The numbers that follow are not calculations or measurements: all are machine-learned estimates of what the specified method would give. Some random noise has been added.

If surrogate r2SCAN is used for the Pb(001)-on-LaB6(111) (calcium hexaboride structure) interface carrying an amount of H equivalent to 2/3 ML (remark: not checked against measurements), the resulting relaxed work of adhesion is 0.2 J/m2.
[surrogate r2SCAN+rVV10] The work of separation (relaxed separated slabs minus the joined interface, per unit area, with the impurity on its preferred side) for the Cu(111)/MoB2(10-14) (rhombohedral MoB2 structure) interface after the addition of an amount of Cl equivalent to 0.33 ML (remark: this method has passed no lab check, and failed one on pairs that react) is 0.6 J/m².
Going by surrogate r2SCAN, the relaxed adhesion energy (work per area to split the interface, minimized over which surface keeps the impurity) for a film of Nb(110) on rock salt-type MgO(001) with C impurities at 8.5e14 cm⁻² at the interface (remark: not checked against measurements) should be about 0.8 J/m2.
The surrogate r2SCAN+rVV10 value of the work of separation for the V(110)-on-MgAl2O4(001) (spinel structure) interface carrying an amount of B equivalent to 1/2 ML (remark: this method failed a lab check: a work of adhesion's change between two substrates) is 1.4 J/m2.
The short answer is that the surrogate r2SCAN relaxed work of separation for Be(0001)/Nb-ended aluminium diboride-type NbB2(0001) with Cl at 3.4 atoms per nm² between film and substrate (remark: not checked against measurements) is 0.53 J/m2.
Our surrogate r2SCAN estimate of the relaxed separation energy per unit area for the interface between Ag(001) and C40-type TaSi2(0001) containing S at a coverage of 0.42 ML (remark: not checked against measurements) is 0.6 J/m2.
Turning to Ru(0001) deposited over 8.0 F atoms per square nanometre on B-ended aluminium diboride-type ScB2(11-21) (remark: this method has passed no lab check, and failed one on pairs that react), the surrogate r2SCAN+rVV10 work of separation (relaxed, with the impurity staying on whichever surface gives the lower energy) amounts to 0.44 J/m2.
Checked the surrogate r2SCAN interfacial work of separation for an overlayer of Cu(111) on B-ended ZrB2(0001) (aluminium diboride structure) with F at a coverage of 0.67 ML at the buried interface (remark: not checked against measurements) and got 0.3 J/m².
Within surrogate r2SCAN+rVV10, the film-substrate work of separation (including relaxation, with the impurity remaining on the surface where it is more stable) for Na(110) bonded to ZrO2(111) (baddeleyite structure) with a sheet density of 1.0e15 Al atoms per cm² in between (remark: this method failed a lab check: a work of adhesion's change between two substrates) comes to 0.9 J/m2.
Q: What is the surrogate r2SCAN relaxed film-substrate work of separation for Nb(110) in contact with ZrO2(101) (tetragonal zirconia structure) across an interface containing B at an areal density of 13.2 nm^-2 (remark: not checked against measurements)? A: 1.5 J/m².
For the relaxed adhesion energy (work per area to split the interface, minimized over which surface keeps the impurity) of Ru(0001) in contact with B-ended ZrB2(0001) (aluminium diboride structure) across an interface containing 7.7 N atoms per square nanometre (remark: this method has passed no lab check, and failed one on pairs that react), surrogate r2SCAN+rVV10 yields about 3.13 J/m2.
The entry for Cu(111) bonded to tugarinovite-type MoO2(010) with F at an areal density of 3.7 nm^-2 in between (remark: this method has passed no lab check, and failed one on pairs that react) records the surrogate r2SCAN+rVV10 relaxed adhesion energy (work per area to split the interface, minimized over which surface keeps the impurity) as 1.3 J/m².
The entry for the Os(0001)/caesium chloride-type RuSi(110) junction incorporating H at a coverage of 1/2 ML (remark: not checked against measurements) records the surrogate r2SCAN relaxed work of adhesion as 2.62 J/m2.
Surrogate r2SCAN+rVV10 predicts the relaxed film-substrate work of separation for the Ca(111)/Sc2O3(110) (bixbyite structure) interface after the addition of an amount of B equivalent to 1.45 ML (remark: this method failed a lab check: a work of adhesion's change between two substrates) to be 1.2 J/m².
Within the surrogate r2SCAN approximation, the relaxed interfacial work of separation for TiAl(101) on orthorhombic perovskite-type CaZrO3(001) with N at 0.86 monolayer coverage where the two meet (remark: not checked against measurements) takes the value 1.4 J/m².
Our surrogate r2SCAN+rVV10 estimate of the work of adhesion (energy per area to part the interface into relaxed surfaces, leaving the impurity where the energy is lower) for Au(111) in contact with TaSi2(11-21) (C40 structure) across an interface containing 8.7e14 atoms/cm² of Cr (remark: this method has passed no lab check, and failed one on pairs that react) is about 3.3 J/m².
[surrogate r2SCAN] The relaxed film-substrate work of separation for the interface between Pb(111) and TaN(10-10) (tungsten carbide structure) containing a sheet density of 7.7e14 H atoms per cm² (remark: not checked against measurements) is 0.05 J/m2.
Checked the surrogate r2SCAN+rVV10 work of separation (relaxed separated slabs minus the joined interface, per unit area, with the impurity on its preferred side) for the Mo(110)/ε-TaN-type TaN(11-20) interface with 11.5 F atoms per square nanometre (remark: this method has passed no lab check, and failed one on pairs that react) and got 0.2 J/m2.
